A fitted model's guesses.

According to ML-r2SCAN+rVV10 with HSE06 band edges, a substitutional vanadium impurity at the Ga site in ordered GaSb0.25As0.75 [P-43m, no. 215] (remark: further charges may be stable) has an acceptor level (−/0) above Ev of 0.85 eV. At the ML-r2SCAN level, the Zr_La defect in La2O3 (lanthanum sesquioxide) [Ia-3, no. 206] (remark: further charges may be stable) shows an acceptor level (−/0) above Ev of 4.64 eV. According to ML-r2SCAN with HSE06 band edges, the Mg_N defect in MgGa2SiN4 [I-42m, no. 121] (remark: further charges may be stable) has an acceptor level (−/0) above Ev of 3.58 eV. At the ML-r2SCAN+rVV10 with HSE06 band edges level, the N_Se defect in AsPSe3 [P21/c, no. 14] (remark: further charges may be stable) shows an acceptor level (−/0) above Ev of 0.50 eV. At the ML-r2SCAN with HSE06 band edges level, the N_i defect in InB7N8 [Cm, no. 8] (remark: further charges may be stable) shows an acceptor level (−/0) above Ev of 2.03 eV. According to ML-HSE06, the H_i defect in BaS3 (barium trisulfide) [P-421m, no. 113] (remark: further charges may be stable) has an acceptor level (−/0) above Ev of 1.14 eV. According to ML-HSE06, N on O's site in SrB2O4 [Pbcn] (remark: further charges may be stable) has an acceptor level (−/0) above Ev of 3.00 eV. According to ML-HSE06, the N_O defect in BaWO4 (barium tungsten oxide) [I41/a, no. 88] (remark: further charges may be stable) has an acceptor level (−/0) above Ev of 2.67 eV. At the ML-r2SCAN+rVV10 with HSE06 band edges level, the V_Po defect in CdZn4Te4Po [Imm2, no. 44] (remark: further charges may be stable) shows an acceptor level (−/0) above Ev of 1.15 eV. According to ML-r2SCAN+rVV10 with HSE06 band edges, Sb vacancy in GaSb [F-43m] (remark: further charges may be stable) has an acceptor level (−/0) above Ev of 0.29 eV. According to ML-r2SCAN+rVV10 with HSE06 band edges, the V_Ag defect in Ca5Ag3Bi8Sb3Se9S14 [P-1, no. 2] (remark: further charges may be stable) has an acceptor level (−/0) above Ev of 0.02 eV. According to ML-r2SCAN with HSE06 band edges, the V_Sn defect in SnSb (tin antimonide) [Pbca, no. 61] (remark: further charges may be stable) has an acceptor level (−/0) above Ev of 0.20 eV. According to ML-r2SCAN with HSE06 band edges, the Ta_Mo defect in double perovskite Sr2CaMoO6 (remark: further charges may be stable) has an acceptor level (−/0) above Ev of 1.23 eV. At the ML-HSE06 level, the V_Ga defect in LiZn2GaSe4 [I-42m, no. 121] (remark: further charges may be stable) shows an acceptor level (−/0) above Ev of 1.14 eV. According to ML-r2SCAN+rVV10 with HSE06 band edges, the Ni_Ga defect in GaP (gallium monophosphide) [F-43m, no. 216] (remark: further charges may be stable) has an acceptor level (−/0) above Ev of 0.63 eV. According to ML-HSE06, the Ni_Li defect in LiInS2 (lithium indium disulfide) [I-42d, no. 122] (remark: further charges may be stable) has an acceptor level (−/0) above Ev of 3.30 eV. At the ML-r2SCAN with HSE06 band edges level, Al on S's site in CaMgAl2In2S8 [C2] (remark: further charges may be stable) shows an acceptor level (−/0) above Ev of 2.60 eV. At the ML-DD-RSH-CAM level, the V_O defect in HfSnO4 [F-43m, no. 216] (remark: further charges may be stable) shows an acceptor level (−/0) above Ev of 6.97 eV. According to ML-DD-RSH-CAM, O vacancy in LaHfSbO6 [R-3m] (remark: further charges may be stable) has an acceptor level (−/0) above Ev of 5.92 eV. According to ML-HSE06, the N_O defect in Y2Zn2O5 [C2/c, no. 15] (remark: further charges may be stable) has an acceptor level (−/0) above Ev of 1.72 eV. According to ML-HSE06, the V_Na defect in NaLuF4 (sodium lutetium tetrafluoride) [Pm, no. 6] (remark: further charges may be stable) has an acceptor level (−/0) above Ev of 1.25 eV. At the ML-r2SCAN with HSE06 band edges level, the Al_Si defect in SiP2O7 (silicon diphosphate) [P63/m, no. 176] (remark: further charges may be stable) shows an acceptor level (−/0) above Ev of 1.97 eV. At the ML-HSE06 level, the N_i defect in ZnThN2 [Pnma, no. 62] (remark: further charges may be stable) shows an acceptor level (−/0) above Ev of 1.04 eV. According to ML-HSE06, the H_i defect in Rb5Na3Mo4O16 [P1, no. 1] (remark: further charges may be stable) has an acceptor level (−/0) above Ev of 4.96 eV.